Surrogate-model predictions for possibly hypothetical materials.

Compound	Symmetry	Case	Method	Defect formation energy [eV]
HoIrCd	No. 189	neutral Ho vacancy (V_{Ho}), Ho-rich conditions	ML-r2SCAN meta-GGA	4.09